# ML estimates for known or invented materials (not calculations)

ML-r2SCAN+rVV10 gives SnMo4Se8 (F-43m) an E_form of -0.6 eV per atom. ML-r2SCAN+rVV10 gives Co(0001) on Ta2C(01−11) (anti-CdI2 structure) (remark: this method failed a lab check) a work of separation of 4.1 J m⁻². ML-HSE06 predicts that a (001)-oriented surface of monoclinic TlSe2 (P21/c) (from the bulk band edges) has an ionization potential of 4.7 eV. ML-r2SCAN+rVV10 with HSE06 band edges gives orthorhombic Cu2SnTe3(010)/tetragonal MgSiAs2(110) (remark: this method failed a lab check) a φBn of 0.9 eV. ML-r2SCAN gives a-Si-N (37 at.% N, balance Si) (remark: a learned potential made the glass) a mass density of 3.4 g cm⁻³. ML-r2SCAN+U predicts that NiRuTaO6 (Pmn21) has an incompressibility of 199 GPa. ML-r2SCAN+rVV10 gives orthorhombic SrAcAgSe2S (Cmcm) (remark: without LO-TO splitting) a top zone-centre optical mode of 236 cm⁻¹. ML-r2SCAN predicts that triclinic Ca2Mg8Ti15GeO42 (P-1) has a shear modulus of 74 GPa. ML-RPBE predicts that the (110) surface of BeSb2O6 (Pca21) has a ΔE_Cl (RPBE) of 0.5 eV. ML-r2SCAN predicts that rhombohedral Sc6La7 (R-3m) has an intrinsic resistivity at 300 K of 160 μΩ-cm. ML-r2SCAN predicts that largely disordered Mo3Ba/amorphous HfO2, interfacial oxygen 7 nm⁻² (remark: a learned potential made the glass; this method failed a lab check) has a metal gate effective work function of 3.3 eV. ML-r2SCAN gives cubic Au8N (Fm-3m) an E_form of 0.2 eV per atom. ML-r2SCAN+rVV10 with HSE06 band edges predicts that a lead antisite on the indium site in monoclinic Pb3In2S6 (C2/m) (remark: further charges may be stable) has a (+1/0) defect level above the top of the valence band of 0.2 eV. ML-r2SCAN with HSE06 band edges gives a LuB2 contact to InAlAs2(110) (remark: this method failed a lab check) a φBn of 0.5 eV. ML-r2SCAN predicts that Rb2O3 (Fdd2) (at 300 K) has an isotopically pure lattice thermal conductivity of 1.0 W/m·K. ML-r2SCAN+rVV10 predicts that the orthorhombic SiS2(100)/monoclinic Zn2V2O7(110) interface (remark: this method failed a lab check) has a work of separation of 0.2 J m⁻². ML-r2SCAN+U gives orthorhombic KNaWMo2O10 (P212121) an electron effective mass m* of 6 m₀. ML-r2SCAN+rVV10 predicts that tetragonal HgCdAt4 (P-4m2) has an effective mass of a hole (m*h) of 0.8 m₀. ML-r2SCAN gives a (10-11)-oriented surface of rhombohedral Al2Cr3O12 (R-3) a γ_surf of 0.5 J m⁻². ML-r2SCAN gives a-Al0.64Si0.19Ta0.11Ti0.06O1.73 (remark: a learned potential made the glass) an E_form of -3.1 eV per atom. ML-r2SCAN predicts that rhombohedral ScTi4O6 (R-3m) has a Drude plasma frequency of 1.9 eV. ML-r2SCAN with HSE06 band edges gives a magnesium antisite on the strontium site in monoclinic SrMgSi2O6 (C2/c) (in the growth that favours it most) (remark: further charges may be stable) a formation energy for EF in the middle of the band gap of 1.0 eV. ML-r2SCAN with HSE06 band edges predicts that K on Ba's site in BaGeO3 (P212121) (remark: further charges may be stable) has a (0/-1) defect level above the top of the valence band of 1.5 eV. an ML model of the study of a defect (r2SCAN+rVV10, against HSE06's band edges, with one trapped carrier's self-interaction removed) predicts that substitutional antimony on the selenium site in cubic Cd3BeSe4 (P-43m) (remark: further charges may be stable) has a defect formation enthalpy at mid-gap EF under the growth conditions most favourable to the defect of 1.2 eV. ML-r2SCAN predicts that a dilute Ru solute in Ca (Fm-3m) has a solution energy referenced to the solute's elemental chemical potential of 0.8 eV. ML-r2SCAN predicts that Mo3Sr/amorphous ZrO2 (remark: a learned potential made the glass) has an ideal work of separation with unrelaxed surfaces of 2.7 J m⁻². ML-HSE06 predicts that orthorhombic BaSrCuO3 (Imm2) has an estimated bandgap energy of 2.8 eV. ML-r2SCAN predicts that a (001)-oriented surface of monoclinic Ho2Nb2Ta3 (C2/m) has an electron work function of 3.0 eV. ML-HSE06 predicts that amorphous aluminum silicon yttrium oxynitride (Si/(Al+Si+Y) = 0.42, Y/(Al+Si+Y) = 0.1, N/(N+O) = 0.06) (remark: a learned potential made the glass) has an estimated Eg including tail states of 5.0 eV. ML-r2SCAN+rVV10 with HSE06 band edges gives monoclinic MgWO4(110)/cubic Si(110) a hole barrier from MgWO4 into Si of -4.0 eV. ML-r2SCAN with HSE06 band edges gives an oxygen self-interstitial in monoclinic Fe2Ti4O11 (C2/c) (remark: further charges may be stable) a (+1/0) defect level above the top of the valence band of 1.4 eV. ML-HSE06 gives Y6BiP3RhSe3 (P2/m) an estimated bandgap energy of 0.0 eV.